formula; symmetry; theory; formation energy [eV per atom]
AsHg2AlS4; P-1; ML-r²SCAN+rVV10; -0.5